Predictions of a model fitted to DFT.

[ML-r2SCAN] Na2GeTeO6 (#163), T/K = 300: lattice contribution to the thermal conductivity with 100 nm grains = 5.4 W/mK
[ML-r²SCAN+rVV10] Sr6Al3Bi4N3 (#194), T/K = 300: lattice contribution to the thermal conductivity with 100 nm grains = 1.48 W/mK
[ML-r2SCAN] ScIn2TaO6 (#149), T/K = 300: lattice contribution to the thermal conductivity with 100 nm grains = 2.14 W/mK
[ML-r2SCAN] PtGeSe (#29), T/K = 300: lattice contribution to the thermal conductivity with 100 nm grains = 7.3 W/mK
[ML-r2SCAN] Sc2GaN3 (#62), T/K = 300: lattice contribution to the thermal conductivity with 100 nm grains = 6.7 W/mK
[ML-r²SCAN+U] VSe2Br7 (#4), T/K = 300: lattice contribution to the thermal conductivity with 100 nm grains = 0.383 W/mK
[ML-r²SCAN+U] CuCrSnO6 (#1), T/K = 300: lattice contribution to the thermal conductivity with 100 nm grains = 3.50 W/mK
[ML-r²SCAN+U] VAs2O7 (#4), T/K = 300: lattice contribution to the thermal conductivity with 100 nm grains = 2.34 W/mK
[ML-r²SCAN+rVV10] BGaTeS2 (#160), T/K = 300: lattice contribution to the thermal conductivity with 100 nm grains = 5.3 W/mK
[ML-r²SCAN+rVV10] Sr4AsNCl2 (Fd-3m), at 300 K: lattice contribution to the thermal conductivity with 100 nm grains = 1.26 W/mK
[ML-r2SCAN] Cs10Zr2Sn3O15 (Ibca), at 300 K: lattice contribution to the thermal conductivity with 100 nm grains = 0.67 W/mK
[ML-r²SCAN+rVV10] KAuUSe3 (#63), T/K = 300: lattice contribution to the thermal conductivity with 100 nm grains = 1.03 W/mK
[ML-r2SCAN] Sr2Y(GaO3)2Cl (P21/m), at 300 K: lattice contribution to the thermal conductivity with 100 nm grains = 2.17 W/mK
[ML-r²SCAN+rVV10] AuBCdGeSe4 (#82), T/K = 300: lattice contribution to the thermal conductivity with 100 nm grains = 0.55 W/mK
[ML-r2SCAN] Sr4Hf3O10 (#64), T/K = 300: lattice contribution to the thermal conductivity with 100 nm grains = 1.74 W/mK
[ML-r2SCAN] Ba2TaN3 (#15), T/K = 300: lattice contribution to the thermal conductivity with 100 nm grains = 1.39 W/mK
[ML-r²SCAN+rVV10] Cu3NbTe4 (#215), T/K = 300: lattice contribution to the thermal conductivity with 100 nm grains = 2.90 W/mK
[ML-r²SCAN+rVV10] Ca2Po3S8 (#166), T/K = 300: lattice contribution to the thermal conductivity with 100 nm grains = 1.82 W/mK
[ML-r²SCAN+U] NiCuO2 (R-3m), at 300 K: lattice contribution to the thermal conductivity with 100 nm grains = 19.7 W/mK
[ML-r2SCAN] ordered Ba0.8Ca0.2O (#87), T/K = 300: lattice contribution to the thermal conductivity with 100 nm grains = 1.43 W/mK
[ML-r2SCAN] SrAgYSe3 (#5), T/K = 300: lattice contribution to the thermal conductivity with 100 nm grains = 0.75 W/mK
[ML-r²SCAN+U] FeSO3 (#11), T/K = 300: lattice contribution to the thermal conductivity with 100 nm grains = 2.50 W/mK
[ML-r²SCAN+rVV10] Cs3InBi2 (#72), T/K = 300: lattice contribution to the thermal conductivity with 100 nm grains = 0.380 W/mK
[ML-r2SCAN] Na4Ga3Si3O12Br sodalite, T/K = 300: lattice contribution to the thermal conductivity with 100 nm grains = 1.92 W/mK
[ML-r²SCAN+rVV10] HfSiS4 (P2/m), at 300 K: lattice contribution to the thermal conductivity with 100 nm grains = 4.33 W/mK
[ML-r²SCAN+U] Sr3Fe4Ge3O15 (#160), T/K = 300: lattice contribution to the thermal conductivity with 100 nm grains = 1.48 W/mK
[ML-r2SCAN] Nb2Fe2GaSb (#146), T/K = 300: lattice contribution to the thermal conductivity with 100 nm grains = 8.6 W/mK
[ML-r2SCAN] RbScS2 (#166), T/K = 300: lattice contribution to the thermal conductivity with 100 nm grains = 3.35 W/mK
[ML-r²SCAN+rVV10] TlTmTe2 (#166), T/K = 300: lattice contribution to the thermal conductivity with 100 nm grains = 0.97 W/mK
[ML-r2SCAN] Sr6LaYN6 (#63), T/K = 300: lattice contribution to the thermal conductivity with 100 nm grains = 2.01 W/mK
[ML-r²SCAN+rVV10] CdPSe2S (#12), T/K = 300: lattice contribution to the thermal conductivity with 100 nm grains = 1.05 W/mK
[ML-r2SCAN] LiGa(SeO3)2 (#122), T/K = 300: lattice contribution to the thermal conductivity with 100 nm grains = 2.30 W/mK